Output of a DFT surrogate for possibly hypothetical materials.

When La$_2$Ag$_4$PAl$_3$ in #115 is calculated with ML-r2SCAN, the elastic constant (C66) is 29.8 GPa.
We ran ML-r2SCAN on Ta2Pt2InGe in I-42d and found that its elastic constant (C66) is 76.1 GPa.
We ran ML-r2SCAN on NiMg$_2$Ba in #63 and found that its elastic constant (C66) is 19.2 GPa.
We ran ML-r2SCAN+rVV10 on Pb$_3$Pt$_3$MnTi$_2$Se$_9$ in #1 and found that its elastic constant (C66) is 25.4 GPa.